Surrogate-model predictions

## 4H-SiC, W_Si-Co_i pair
estimated HSE06 results
binding energy with pair and constituents neutral: 1.11 eV

## WC-type TaN, P(Ta) diffusing via V(Ta)
ML-estimated r2SCAN results
migration enthalpy: 3.94 eV

## β-Si3N4, In on Si's site next to Si on N's site
surrogate HSE06 results
binding energy (positive if they attract) (In_Si(+1) + Si_N(+2) + h⁺ → In_Si–Si_N(+4)): 5.34 eV

## zircon-type HfSiO4, Sc_Si-C_i complex
ML-HSE06 results
remark: shallow levels aren't counted
transition level above valence band (+3/+1): 3.15 eV

## BeO (space group P63mc), Sb hopping via vacancies, wurtzite, on Be's site, paired with a vacancy of Be, charge +1
ML-r2SCAN results
migration energy: 2.79 eV

## HfO2 (space group P21/c), interstitial boron diffusion, monoclinic, charge -1
surrogate HSE06 results
long-range migration barrier: 1.89 eV

## germanium, nearest-neighbour pair of the Be-on-Ge substitution and the O interstitial
estimated HSE06 results
energy lowering upon pairing, Be_Ge(-2) + O_i(0) + 2 h⁺ → Be_Ge–O_i(0): 0.5 eV

## diamond cubic Si (space group Fd-3m), Au on Si's site next to interstitial Cl
ML-predicted HSE06 results
remark: shallow levels aren't counted
energy of the 0/-1 transition below the conduction band bottom: 0.26 eV

## ZrO2, interstitially diffusing Co with charge +1, monoclinic
surrogate HSE06 results
energy barrier for diffusion (excluding formation): 2.82 eV

## wurtzite GaN (space group P63mc), In_Ga substitution paired with an extra, interstitial chlorine atom
estimated HSE06 results
remark: shallow levels aren't counted
transition level above valence band (0/-1): 2.47 eV

## β-Ga2O3, Li interstitial and the B-on-Ga substitution side by side
ML-HSE06 results
remark: shallow levels aren't counted
thermodynamic +2/+1 level above the valence band: 0.24 eV

## zinc-blende InP, nearest-neighbour pair of the Al-on-In substitution and a single Ti atom replacing In
ML-estimated HSE06 results
binding energy for all-neutral constituents: -0.03 eV

## quartz (SiO2) (space group P3221), Fe atom at an interstitial site beside a Mg_Si substitution
ML-estimated HSE06 results
remark: shallow levels aren't counted
CBM-referenced depth of ε(+1/0): 5.32 eV

## wurtzite ZnO, Fe_i(+3)
surrogate r2SCAN results
rate-limiting migration barrier: 0.86 eV

## wurtzite AlN, Cl_N-Cr_i complex
ML-HSE06 results
pair binding energy (Cl_N(0) + Cr_i(-1) → Cl_N–Cr_i(-1)): 1.1 eV

## zinc-blende GaAs, nearest-neighbor pair of a Mn_i interstitial and I substituting for As
ML-estimated HSE06 results
remark: shallow levels aren't counted
ε(+2/+1) − E_V: 1.05 eV

## alpha-quartz GeO2 (space group P3121), silicon on the oxygen site paired with yttrium in place of one germanium atom
ML-predicted HSE06 results
binding energy in the neutral charge state: 2.77 eV

## InGaZnO4 (space group P2/m), one Mn atom in an interstitial position as a nearest neighbour of a single Fe atom replacing Ga, an ordered alloy
estimated HSE06 results
binding energy (positive if they attract) (Fe_Ga(0) + Mn_i(+3) → Fe_Ga–Mn_i(+3)): 0.31 eV

## HfZrO4 (space group Pc), B on Hf's site next to F on O's site, an ordered alloy
ML-HSE06 results
remark: shallow levels aren't counted
ε(+1/0) referenced to the valence band edge: 0.88 eV

## BAs, +2 state of Cr(i), zinc-blende
ML-estimated r2SCAN results
migration barrier: 2 eV

## bixbyite In2O3 (space group Ia-3), nearest-neighbor pair of an In vacancy and C at an O site
ML-predicted HSE06 results
energy gain upon C_O(+4) + v_In(-1) → C_O–v_In(+3): 6.34 eV

## θ-Al2O3 (space group C2/m), C on Al's site next to Zn on Al's site
ML-estimated HSE06 results
binding energy (positive if they attract) (C_Al(+1) + Zn_Al(0) → C_Al–Zn_Al(+1)): 0.78 eV

## bulk 2H-MoS2, first-neighbour pair formed by the Li interstitial and one Sn atom in place of a host Mo atom
ML-HSE06 results
remark: shallow levels aren't counted
(0/-1) level measured from the valence band maximum: 0.21 eV

## CdTe (space group F-43m), W interstitial, q = +6, zinc-blende
ML-r2SCAN results
diffusion barrier: 1.82 eV